Machine-learning estimates, not calculations

Calculations on vacancy-assisted diffusion of substitutional As on Si sites in 4H-SiC (2+ charge state) with ML-predicted r²SCAN yield a migration barrier of 6.12 eV.